Calculated results with some random noise added

An In–Cd defect pair (InGa–CdGa) in wurtzite GaN in P6$_3$mc was studied in approximate HSE06, where its transition level ε(0/-) measured down from the CBM equals 2.25 eV.